# Estimates from a network trained on simulations

At the ML-r2SCAN meta-GGA level, VFe₁₄Si (space group Cmmm, no. 65) shows a Drude plasma frequency of 3.77 eV.

According to ML-r2SCAN with HSE06 band edges, Sc on the K site (Sc_K) in K₂Sc₂HfTe₆ (space group C2/m, no. 12) (remark: further charges may be stable) has an acceptor level (0/−) above Ev of 1.33 eV.

At the ML-RPBE level, the barium germanate(100) surface (space group I4/mcm, no. 140) shows a DFT (RPBE) adsorption energy for H* of 0.29 eV.

According to ML-r2SCAN with hybrid band edges, amorphous Ba0.9Ga0.1O1.05 on monolayer WS2 (remark: a learned potential made the glass; this method failed a lab check) has an electron tunneling barrier of 2.60 eV.